Estimates from a network trained on simulations for known or invented materials:

monolayer WSSe (Se side down) on Ir(110) / ML-r²SCAN+rVV10 with HSE06 band edges (remark: this method failed a lab check) / E$_c$ − E$_F$ at the interface: 1.05 eV
Cs$_5$Ca$_2$Ta$_2$O$_8$F$_3$ (R$\bar{3}$m) / ML-PBE0 / predicted VBM–CBM gap: 6.23 eV
Mg-Zn-Ag compound Mg$_4$Zn$_8$Ag$_{15}$ (I4/mmm), (211) surface / ML-r²SCAN / surface energy γ: 1.03 J m⁻²
trigonal SrMg$_2$Sb$_2$(0001)/hexagonal CdS(0001)A heterostructure / ML-r²SCAN+rVV10 with HSE06 band edges / VBM of the film relative to the substrate: 1.42 eV
Pb(111) coating on LiTaO$_3$(11$\bar{2}$0) / ML-r²SCAN+rVV10 with HSE06 band edges / E$_c$ − E$_F$ at the interface: 0.94 eV
U-Cu-Pt compound UCu$_3$Pt$_6$ (F$\bar{4}$3m) / ML-r²SCAN / K$_0$: 205 GPa
Sn3SrZn2W2O12 (R3m) / ML-HSE / predicted VBM–CBM gap: 2.69 eV
amorphous Si66Zr22Al12 oxynitride with 53% N / ML-r²SCAN (remark: a learned potential made the glass) / static relative permittivity: 10.7